RaCrP2O7(112) in C2/c, from the bulk band edges by ML-HSE → ionization potential 5.7 eV
CaBiO2(NO3) in Imm2 by ML-r²SCAN → hole eff. mass 2.6 mₑ
Zr2Ni/BeTe(001) interface by ML-r²SCAN with HSE06 band edges (remark: this method failed a lab check) → Ec − EF at the interface 1.7 eV
In0.3125Al0.6875As0.25P0.75/GaAs0.875Sb0.125 heterojunction, strained to AlAs0.5625P0.4375 (001) by ML-HSE06 + spin-orbit coupling (remark: this method failed a lab check) → band offset VBM(first layer) − VBM(second layer) -1.0 eV
Cs6Fe9O16 in R32 by ML-r²SCAN+U → electron band mass 17 mₑ
monolayer MoS2 on W(100) by ML-r²SCAN+rVV10 → rigid work of separation 2.8 J m⁻²
NaAgSiS3 in Cc by ML-r²SCAN+rVV10 → E_form -0.8 eV atom⁻¹
tetragonal TaO2(100) on top of cubic BeS(100), lattice match 2 by ML-r²SCAN+rVV10 (remark: this method failed a lab check) → work of separation per unit area 1.3 J m⁻²
YAs7O19(10-10) in P321, from the bulk band edges by ML-HSE → ionization potential 10.6 eV
Ba3ZrNb2In9Re(010) in Fmm2 by ML-RPBE → ΔE_H (RPBE) -0.4 eV
SrNi4O8(0001) in R-3m by an ML model of the study of adsorption in HSE06+D4 (starting from r²SCAN's structures) → HSE06-D4 adsorption energy of OH 0.6 eV
R-3m TlBiS2(01-12) on Cmcm SnSe(010) by ML-r²SCAN+rVV10 (remark: this method failed a lab check) → work of separation per unit area 0.4 J m⁻²
amorphous Ti98Y2 oxide by ML-r²SCAN with HSE06's shift (remark: a learned potential made the glass; this method failed a lab check) → predicted band gap energy by the Tauc method 4.0 eV
CaTe2O5 in P2_1/c, cobalt substitutional on oxygen by ML-r²SCAN with HSE06 band edges (remark: further charges may be stable) → (+/0) level relative to the valence band maximum 2.6 eV
K2HfO4(201) in Pbam, from the bulk band edges by ML-r²SCAN+U → ionization potential 4.1 eV
In0.4375Ga0.5625As/In0.625Al0.375As0.25P0.75 on Al0.4375Ga0.5625P(001) by ML-HSE06 + spin-orbit coupling (remark: this method failed a lab check) → band offset VBM(first layer) − VBM(second layer) 0.6 eV
Sr3Ca9Se2S10 in C2/m, Se vacancy by ML-HSE (remark: further charges may be stable) → (+/0) level relative to the valence band maximum 2.7 eV
Ba3MgSe4(110) in P4/mmm by ML-r²SCAN+rVV10 → ionization potential 4.5 eV
ordered Ga0.75Al1.25O3 in P-1, migration of the oxygen vacancy, ion charge: -2, path: the easiest by ML-r²SCAN on a learned potential's paths → migration energy 1.5 eV
LiEu2(CN2)Br3 in Fd-3m by ML-r²SCAN and HSE06 → ε(0) 11
Ba4MgTi2AgAu2(110) in Cmmm by ML-r²SCAN → specific surface energy 0.5 J m⁻²
Cs2Te in Fm-3m, P on Te's site by ML-r²SCAN+rVV10 with HSE06 band edges (remark: further charges may be stable) → (0/-) level relative to the valence band maximum 2.1 eV
zinc antimonite (ZnSb2O4) in P4_2/mbc, gallium substitutional on zinc, defect formation energy minimized over growth conditions by ML-r²SCAN with HSE06 band edges (remark: further charges may be stable) → ΔHf (EF = E_VBM + Eg/2) -0.2 eV
PbS2 in P1 by ML-HSE → E_form -0.3 eV atom⁻¹